- HfOSe (space group P63mc): ML-r2SCAN+rVV10 shear modulus of elasticity 53 GPa
- Ni2Si on In2AsP(001): ML-r2SCAN interface energy per unit area 1.31 J m⁻²